The following values are all machine-learning estimates of the named functional's results, rather than calculations or measurements. Some random noise has been added.

With estimated r2SCAN, the bulk-to-interface segregation energy for the W_i defect at the Ge(110) face beneath a layer of Pt3Sn (remark: an idealized interface) is -3.88 eV.
The estimated r2SCAN functional places the work of separation (relaxed separated slabs minus the joined interface, per unit area, with the impurity on its preferred side) for W(110) deposited over 10.5 P atoms per square nanometre on N-ended TaN(10-12) (tungsten carbide structure) (remark: not checked against measurements) at 1.2 J/m².
For a system consisting of an interface holding F impurities at 1.9e14 cm⁻² between Sn(100) and Mo5Si3(101) (W5Si3 structure) (remark: this method has passed no lab check, and failed one on pairs that react), the estimated r2SCAN+rVV10 relaxed separation energy per unit area is 1.5 J/m2.
Turning to one Ag atom in an interstitial position at the interface between amorphous La0.6Al0.4O1.5 and Ge(001) (remark: an idealized interface; a learned potential made the glass), the estimated r2SCAN interfacial segregation energy amounts to -1.84 eV.
Result for Ta substituting for Si and a single Co atom replacing Zr on neighbouring sites in ZrSiO4 (I41/amd), estimated HSE06 level, neutral-pair binding energy: 5.16 eV.
The entry for interstitial Zn at an interface site in the NiP/Si(110) stack (remark: an idealized interface) records the estimated r2SCAN interface segregation energy (lowest-energy interface site minus semiconductor bulk site) as -2.7 eV.
Here the interfacial segregation energy (energy at the preferred interface site, taking the semiconductor interior as zero) for an interface between ZrVSi (relaxed from COD 9008332) and Si(001) containing an extra Cu atom between lattice sites (remark: an idealized interface) is given by estimated r2SCAN as about -1.3 eV.
The estimated r2SCAN functional places the film-substrate work of separation (including relaxation, with the impurity remaining on the surface where it is more stable) for W(110) on Ta-ended TaN(10-12) (tungsten carbide structure) with 2.3 N atoms per square nanometre trapped beneath the film (remark: not checked against measurements) at 4.37 J/m².
If you need the pair binding strength (energy by which the neutral pair lies below its separate neutral constituents) for Ni on the Si sublattice in the first coordination shell of substitutional Y on the Ge site in SiGe, ordered as zinc blende (the real alloy is random), estimated HSE06 gives 2.0 eV.
